These notes report only estimates from a machine-learned model of what the named methods would give, not calculations or measurements. Some random noise has been added.

Modelling TiN(001) on N-terminated Ta2N(-12-11) with 5.9 boron atoms per square nanometre where the two meet (remark: not checked against measurements) with surrogate r²SCAN, one finds that the film-substrate work of separation (including relaxation, with the impurity remaining on the surface where it is more stable) is about 0.91 J/m^2.
For the interface between Bi(0001) and Ti-terminated Ti2AlN(0001) containing boron at 13.1 atoms per nm² (remark: not checked against measurements), surrogate r²SCAN gives the separation energy per unit area (after relaxation, impurity kept on the side that minimizes the energy) as about 1.1 J/m^2.
For a layer of Pd(111) on a substrate of TiN(001) with sulfur at 11.2 atoms per nm² sandwiched between them (remark: not checked against measurements), the surrogate r²SCAN impurity-modified work of separation is about 0.68 J/m^2.
The surrogate r2SCAN+rVV10 result for the work of separation after relaxation of the Y(0001)/ε-TaN-type TaN(10-11) interface after the addition of nitrogen at an areal density of 2.2 nm^-2 (remark: this method has passed no lab check, and failed one on pairs that react) is 3.13 J/m^2.
The surrogate r2SCAN+rVV10 result for the work of separation (relaxed, with the impurity staying on whichever surface gives the lower energy) of a layer of Sb(0001) on a substrate of C54-type TiSi2(111) with oxygen at a dose of 6.2e14 cm^-2 sandwiched between them (remark: this method has passed no lab check, and failed one on pairs that react) is 0.4 J/m^2.
For a layer of TiAl(101) on a substrate of ZrO2-terminated BaZrO3(001) with an amount of hydrogen equivalent to 0.46 ML sandwiched between them (remark: not checked against measurements), the film-substrate work of separation (including relaxation, with the impurity remaining on the surface where it is more stable) expected from surrogate r²SCAN is 0.82 J/m^2.
